Surrogate-model predictions

[estimated HSE06] monoclinic ZrO2, complex of arsenic in place of one zirconium atom and chlorine substituting for oxygen (remark: shallow levels aren't counted): ε(+2/0) − E_V = 3.07 eV